The following values are all machine-learning estimates of the named functional's results, rather than calculations or measurements. Some random noise has been added.

At the surrogate HSE level, the association energy (neutral pair from neutral constituents, > 0 is attractive) for the (Ru_{Al} + C_{La}) complex in rhombohedral LaAlO3 (R-3c) is 1.1 eV.
[surrogate HSE] The pairing energy (neutral pair from neutral constituents, > 0 is attractive) for the Mg_{Ge}-Br_{Si} complex in zincblende Si0.5Ge0.5 (an ordered alloy) is 3.2 eV.
Checked the surrogate r²SCAN interface segregation energy (referenced to the dopant inside the semiconductor, negative if the best interface site attracts it) for substitutional Zn at the plane of contact between CoSi2 and SiGe (110) (remark: an idealized interface) and got about -0.7 eV.
Checked the surrogate r2SCAN+rVV10 relaxed separation energy per unit area for a film of Pt (111) on rutile-type TiO2 (110) with 0.58 ML of B at the interface (remark: this method failed a lab check: a work of adhesion's change between two substrates) and got about 2.0 J m⁻².
The segregation energy that surrogate r²SCAN assigns to the Al/Si (110) interface with Bi occupying one Si site (remark: an idealized interface) is -1.4 eV.
Q: What is the surrogate r²SCAN interfacial dopant segregation energy for an interface between Li and Ge (001) containing one H atom in an interstitial position (remark: an idealized interface)? A: -1.2 eV.
The entry for an interstitial Na atom at an interface site in the Gd3Si5/Ge (111) stack (remark: an idealized interface) records the surrogate r²SCAN solute segregation energy (energy with the dopant at its preferred interface site less that with it in the semiconductor) as -0.41 eV.
If you need the segregation energy (final minus initial energy as the dopant leaves the semiconductor interior for the best interface site) for one Zn atom in place of a host Si atom at the boundary between Si (110) and a film of ErSi (remark: an idealized interface), surrogate r²SCAN gives about -1.5 eV.
According to surrogate HSE, the binding energy (positive if they attract) (between neutral defects) for the Cl_i–As_O pair in tetragonal zirconium(IV) silicate (I41/amd, tetragonal) equals about 3.1 eV.
In this work, the binding energy for neutral defects (> 0 is attractive) for Zn_i–Cr_Si in diamond cubic Si (Fd-3m) at the surrogate HSE level is 3.4 eV.
Modelling the dopant-decorated vacancy CV in α-Ge with an extra Mo atom between lattice sites attached with surrogate HSE, one finds that the trapping energy (energy released when the neutral cluster binds one more neutral interstitial) is about 4.48 eV.
For the dopant segregation energy (positive if the dopant prefers the semiconductor interior to every interface site) of Pt at an interstitial site at the buried interface of NiSi2-covered Si (110) (remark: an idealized interface), surrogate r²SCAN yields -1.57 eV.
Note on interstitial Sc next to interstitial Zr in zinc-blende SiGe (F-43m, an ordered alloy): binding energy (positive if they attract) (between neutral defects) with surrogate HSE is 1.35 eV.
Entry for the In-on-Si substitution at the interface of Ni3Sb on Si (001) (remark: an idealized interface): surrogate r²SCAN solute segregation energy (energy with the dopant at its preferred interface site less that with it in the semiconductor) = about -1.1 eV.
Estimated interfacial work of separation (both surfaces relaxed, impurity retained by the one that binds it more strongly) for CuAu (101) on B-terminated NbB2 (0001) with F at 9.0 atoms per nm² trapped beneath the film (remark: not checked against measurements) (surrogate r²SCAN): about 0.0 J m⁻².
Evaluating the segregation energy (negative when the best interface site is more stable than a site inside the semiconductor) for one S atom in place of a host Ge atom at an interface site in the Tl/Ge (001) stack (remark: an idealized interface) with surrogate r²SCAN gives -2.27 eV.
